triclinic Co1 Ir3 Na4 S8 (#1); ML-r2SCAN+rVV10; incompressibility 71 GPa
Ca2PdGa (R3m); ML-r2SCAN+rVV10; bare plasma frequency ω_pl 4.59 eV
In0.3125Al0.6875As0.3125P0.6875/Al0.75Ga0.25As0.375P0.625, pseudomorphic on Ge(110); ML-HSE06+SOC (remark: this method failed a lab check); conduction band offset (Al0.75Ga0.25As0.375P0.625 relative to In0.3125Al0.6875As0.3125P0.6875) -0.01 eV
orthorhombic potassium magnesium chloride, Cl self-interstitial; ML-hybrid DFT (HSE06) (remark: further charges may be stable); (0/-1) charge transition level above the VBM 2.63 eV
monoclinic zirconium tetrachloride (ZrCl4) (#13); ML-r2SCAN+rVV10; hole eff. mass 4.4 m_e
trigonal Hf2 Pt1 S5 (#164), (0001) facet; ML-r2SCAN+rVV10; surface energy per unit area 0.15 J m-2
melt-quenched amorphous Ga10As35Se20S35 (at.%); ML-r2SCAN+D3 (remark: a learned potential made the glass); energy of formation per atom -0.17 eV atom⁻¹
Al0.75In0.25As/In0.25Al0.25Ga0.5Sb, pseudomorphic on InP(001); ML-HSE06+SOC (remark: this method failed a lab check); valence band offset (In0.25Al0.75As relative to In0.25Al0.25Ga0.5Sb) -1.18 eV
trigonal Fe1 I1 Na6 O13 V2 (#164); ML-hybrid DFT (HSE06); high-frequency dielectric constant ε_∞ 3.25
Pb2ThHfS6 (P21/c); ML-DD-r2SCANH with spin-orbit coupling; predicted energy gap 2.49 eV
orthorhombic V6Si5 (110)/orthorhombic SrSnO3 (010) interface; ML-r2SCAN+rVV10 (remark: this method failed a lab check); separation work 2.63 J m-2
tetragonal tribarium silicate (Ba3SiO5) (#140), vacant Si site; ML-r2SCAN with HSE06 band edges (remark: further charges may be stable); (0/-1) charge transition level above the VBM 1.61 eV
crystalline Hf3TaN4 on amorphous HfSiO4; ML-DFT (r2SCAN) (remark: a learned potential made the glass; this method failed a lab check); gate electrode EWF 4.91 eV
melt-quenched amorphous SiO2–SrO–B2O3 (81.5 mol% SiO2, 12.7 mol% SrO, 5.8 mol% B2O3); ML-r2SCAN+rVV10 (remark: a learned potential made the glass); ΔE_form -2.97 eV atom⁻¹
cubic indium phosphide (InP) (#216), Zr on the In site; an ML model of the study of a defect (r2SCAN, against HSE06's band edges) (remark: further charges may be stable); defect formation energy at mid-gap under the most favorable growth conditions 1.68 eV
melt-quenched amorphous Si0.84Ta0.16O1.31N0.51; ML-DFT (r2SCAN) (remark: a learned potential made the glass); predicted electronic band gap taking tail states into account 2.47 eV